Machine-learning estimates, not calculations

At the ML-predicted HSE06 level, Cd on In's site next to interstitial K in zinc-blende InP shows a binding energy for all-neutral constituents of 1.8 eV.

According to ML-HSE06, Si at a site normally held by Cu next to N at a site normally held by O in cuprite Cu2O has a Fermi-level-dependent binding energy at mid-gap of 1.15 eV.

At the ML-HSE06 level, the first-neighbour pair formed by the N-on-F substitution and O at a site normally held by F in α-CaF2 shows a binding energy for all-neutral constituents of 1.64 eV.

At the estimated HSE06 level, Te on C's site next to interstitial C in 4H-SiC shows a binding energy with the Fermi level at the conduction band's bottom of 1.42 eV.

At the ML-HSE06 level, titanium in place of one hafnium atom next to interstitial sodium in monoclinic HfO2 (P21/c) shows a pair binding energy (Ti_Hf(-1) + Na_i(+1) → Ti_Hf–Na_i(0)) of 0.75 eV.

According to surrogate HSE06, the 1NN complex of Sb substituting for Ga with an empty In lattice site in InGaZnO4 (P2/m) (an ordered alloy) has a binding energy in the neutral charge state of 4.74 eV.

At the ML-estimated HSE06 level, a single Hf atom replacing Si paired with substitutional Ca on the Si site at nearest-neighbour distance in α-quartz SiO2 shows a binding energy (positive if they attract) (Ca_Si(-2) + Hf_Si(0) → Ca_Si–Hf_Si(-2)) of 0 eV.

At the surrogate HSE06 level, the first-neighbour pair formed by Ba on the Mo sublattice and a single F atom replacing S in 2H-MoS2 shows a binding energy when E_F lies at the valence band's top of 1.8 eV.

At the ML-estimated HSE level, Mg on La's site next to interstitial vanadium (V, which isn't a vacancy) in rhombohedral LaAlO3 (R-3c) shows a binding energy (positive if they attract) (Fermi level at mid-gap) of 1.37 eV.

At the ML-estimated HSE06 level, the nearest-neighbour pair of one Li atom in an interstitial position and a single C interstitial in wurtzite GaN shows a stabilization energy of the pair in C_i(-1) + Li_i(+1) → C_i–Li_i(0) of 1.26 eV.

At the ML-HSE06 level, the Ag_Ga-Hf_Ga complex in zinc-blende GaSb (F-43m) shows a fixed-charge binding energy (q = -1) of 0.46 eV.

At the ML-HSE06 level, interstitial beryllium paired with a chlorine interstitial in zinc-blende GaAs (F-43m) shows a binding energy when E_F lies at the valence band's top of -0.18 eV.